Sb0.16Te0.77Se0.07 glass by ML-HSE06 (remark: a learned potential made the glass) => estimated bandgap without tail states 1.10 eV
Si0.61Zn0.34Sr0.05O1.61 glass by ML-r2SCAN (remark: a learned potential made the glass) => estimated band gap including tail states 3.75 eV